Neither calculated nor measured, every value below is a machine-learned model's estimate of what the named method would find. Some random noise has been added.

Note that the ML-predicted r2SCAN+rVV10 relaxed adhesion energy (work per area to split the interface, minimized over which surface keeps the impurity) for Cu (111) on Al2O3 (11-20) (corundum type) with 13.1 atoms/nm² of H trapped beneath the film (remark: this method failed a lab check: a work of adhesion's change between two substrates) is 0.9 J/m^2.
This section concerns Au (111) deposited over an amount of C equivalent to 0.60 ML on rhombohedral trifluoride-structured AlF3 (01-12) (remark: not checked against measurements), whose interfacial work of separation in ML-predicted DFT (r2SCAN) is 0.15 J/m^2.
Based on ML-predicted DFT (r2SCAN), the work of separation (relaxed separated slabs minus the joined interface, per unit area, with the impurity on its preferred side) for an overlayer of Ru (0001) on TiO2 (110) (rutile type) with 7.8 atoms/nm² of C at the buried interface (remark: not checked against measurements) is estimated at about 0.8 J/m^2.
What does ML-predicted r2SCAN+rVV10 give for the relaxed separation work of HfO2 (100) (polar orthorhombic hafnia type) coated with Rh (001), with 3.0e14 Cr atoms per square centimetre at the boundary (remark: this method failed a lab check: a work of adhesion's change between two substrates)? 1.99 J/m^2.
Entry for Al (111) deposited over a sheet density of 1.4e15 B atoms per cm² on CrB-structured TaB (111) (remark: this method has passed no lab check, and failed one on pairs that react): ML-predicted r2SCAN+rVV10 relaxed work of adhesion = 2.6 J/m^2.
The ML-predicted DFT (r2SCAN) prediction for the separation energy per unit area (after relaxation, impurity kept on the side that minimizes the energy) of an overlayer of Ga (010) on molybdenum disilicide-structured WSi2 (101) with 2.5 atoms/nm² of Si at the buried interface (remark: not checked against measurements) is 1.8 J/m^2.
For Pb (001) on Ti-terminated 211 MAX-structured Ti2AlC (0001) with O at 10.3 atoms per nm² between them (remark: this method has passed no lab check, and failed one on pairs that react), we find the ML-predicted r2SCAN+rVV10 relaxed adhesion energy (work per area to split the interface, minimized over which surface keeps the impurity) to be 0.5 J/m^2.
The ML-predicted DFT (r2SCAN) prediction for the work of adhesion (energy per area to part the interface into relaxed surfaces, leaving the impurity where the energy is lower) of Au (111)/TiSi2 (010) (C49 type) with 7.2 atoms/nm² of Si between film and substrate (remark: not checked against measurements) is 1.56 J/m^2.
Going by ML-predicted DFT (r2SCAN), the relaxed work of separation (impurity left on the energetically preferred surface) for a layer of TiN (001) on a substrate of Ti-terminated 312 MAX-structured Ti3SiC2 (0001) with 6.2 atoms of P per square nanometre sandwiched between them (remark: not checked against measurements) should be 0.9 J/m^2.
